Estimates, from a fitted model

Columns: ML-estimated lattice constant a [Å]; ML-estimated average atomic volume [Å³ per atom]
BaGa2Pb2 (P4/nmm, #129): 4.89, 28.5
CoGe2La2 (P4/mbm, #127): 6.6, 22.9
Al3.6Cd0.4CoFeMnNi (Pm-3m, #221): 3.80, 13.08
ErAl9Cr4Si6 (P4_2/nmc, #137): 6.6, 14.86
CsPrTe2 (R-3m, #166): 4.65, 41.2
Ba6Tb2Si4O17 (P63/mmc): 7.3, 15.43
Rb2Ni15S19 (R-3c, #167): 9.2, 17.24
Er3GaFeS7 (P6_3, #173): 9.7, 20.1
Sr2Mg3Ge (P6_3/mmc, #194): 6.7, 28.8
Sc2FeN (P6_3/mmc, #194): 3.44, 14.51
GdIn2Bi (I-42d, #122): 5.16, 26.9
TmSb3 (Pm-3m, #221): 4.54, 26.5
Rb14Cr2N8O (P-3, #147): 8.9, 25.8
MnCoVSn (F-43m, #216): 6.30, 13.85
Mg2CuNiS4 (Fm-3m, #225): 6.5, 17.27
Rb1.29Co0.93V0.71F6 (Fd-3m, #227): 9.4, 15.23
Ba1.5Sr0.5ZnWO6 (I4/m, #87): 6.8, 13.37
LaScGe (I4/mmm, #139): 4.36, 25.6
Na2Cd3SnSb4 (P-3m1, #164): 4.76, 29.2
Mn0.06Co0.94Sb2O4 (P42/mbc): 8.8, 15.35
LaCu0.99Ag0.01Sn (P6_3/mmc, #194): 4.52, 24.7
SrGe2Sn2 (I4/mmm): 4.51, 25.9
LiCaNi0.94Al0.06F6 (P-31c): 4.89, 12.06
RbBiSe1.2S0.4As0.06Te0.34 (Fm-3m, #225): 6.7, 32.7